| Crystal | Space group | System | Theory | Remark | Result |
|---|---|---|---|---|---|
| Y6RuSi | Pm-3 | - | ML-DFT (r2SCAN) | - | predicted band gap Eg 0.00 eV |
| HfC/β-Ga2O3(100) stack | - | - | ML-DFT (r2SCAN) | - | interfacial energy γ -1.95 J/m² |
| ZnCoGe2O6 | C2/c | - | ML-r2SCAN+U | - | hole effective mass 12.0 m_e |
| Al7In8GaSn8O32 | Cmcm | - | ML-r2SCAN+rVV10 | - | CBM effective mass 0.60 m_e |
| AlTaO4 | Pbcn | (1 1 1) slab, from the bulk band edges | ML-DFT (r2SCAN) | - | ionisation energy 7.78 eV |
| Rb3AuIn4 | Pmmn | - | ML-r2SCAN+rVV10 | - | predicted band gap Eg 0.24 eV |
| Se0.79Si0.15S0.06 glass | - | - | ML-r2SCAN+D3 | a learned potential made the glass | predicted electronic gap not counting tail states 1.86 eV |
| lanthanum silicon titanium oxynitride glass (Si/(La+Si+Ti) = 0.47, Ti/(La+Si+Ti) = 0.04, N/(N+O) = 0.15) | - | - | ML-hybrid DFT (HSE06) | a learned potential made the glass | predicted E_gap (incl. tail states) 4.38 eV |